Q: What does ML-r²SCAN give for Lu3Sn on amorphous ZrO2 (remark: a learned potential made the glass)?
A: The ideal work of separation with unrelaxed surfaces is 4.1 J m-2.

Task: estimate the ML-HSE06 + spin-orbit coupling result for the Ge/In$_x$Al$_{1-x}$P (x = 0.25) heterojunction on a (110) GaAs substrate (remark: this method failed a lab check).
Answer: CBO (second layer − the first layer) 0.0 eV

Q: What does ML-r²SCAN give for Mn and As on each other's sites in SrMnAsF in P4/nmm (charge: 0)?
A: The energy cost of swapping two nearby atoms is 5.9 eV.

Q: What does ML-r²SCAN give for Er3Bi2I6Cl4 in Fm-3m?
A: The Drude plasma energy ħΩ_p is 1.7 eV.

Task: estimate the ML-r²SCAN result for Ti4SiB4N in R3m.
Answer: ρ(300 K) 24 μΩ-cm

Task: estimate the ML-r²SCAN+rVV10 result for the single-layer ZrNCl/Fe(110) interface.
Answer: work of separation without relaxation 0.4 J m-2

Task: estimate the ML model of a learned potential result for amorphous Mg61Si32Ta7 oxynitride with 36% N.
Answer: density (d) 3.5 g/cc

Task: estimate the ML-r²SCAN+rVV10 result for the (101) surface plane of SnSc$_3$O in P4/mbm.
Answer: surface energy γ 1.3 J m-2